Within ML-r²SCAN, quasi-harmonic to first order, V5GaGe2 [I4/mmm] is found to have a mean linear thermal expansion at 300 K by r2SCAN of 9.5 10⁻⁶/K.

Germanium dissolved at low concentration in fcc Cu was studied in ML-r2SCAN meta-GGA, where its heat of solution from its element equals 0.05 eV.

La2Se2S [Cmcm] was studied in ML-r2SCAN meta-GGA, where its shear modulus equals 29.3 GPa.

Within ML-r2SCAN meta-GGA, Rb2ScInO4 [P-3m1] is found to have a bulk modulus of 104 GPa.

Within ML-r2SCAN meta-GGA, alpha-ThP2O7 is found to have an energy of formation of -2.99 eV per atom.

Within ML-r²SCAN+rVV10, Cs6Rb6TeSeCl8 [Pc] is found to have a hole mass of 3.5 m_e.

Within ML-r²SCAN+U, a (10-12)-oriented CdMnTeO6 surface [P312] (from the bulk band edges) is found to have an ionization potential of 7.94 eV.

Within ML-r²SCAN+rVV10, Pnma CuSbS2(001) on P63/mmc WSe2(0001) (remark: this method failed a lab check) is found to have a work of separation of 0.30 J/m².

the Ga0.875In0.125As/Ge0.59375Si0.40625 interface, strained to In0.125Ga0.875As (001) was studied in ML-HSE06+SOC (remark: this method failed a lab check), where its electron barrier from the first layer into the second equals -0.01 eV.

Se_La in LaScSe2S [Pnma] was studied in ML-r²SCAN with HSE06 band edges (remark: further charges may be stable), where its transition level above valence band (+1/0) equals 0.57 eV.

LuScO2 [R-3m] was studied in ML-r²SCAN+rVV10, where its bulk modulus equals 130 GPa.

AlAsO3 [R-3] was studied in ML-HSE06 hybrid DFT, where its static permittivity equals 6.33.